Rough figures, taken from calculations and perturbed at random

Formula; System; Functional; Migration barrier (in all three dimensions) [eV]
aluminum arsenide; interstitial gallium diffusion, +1 charge state; approximate r²SCAN; 1.57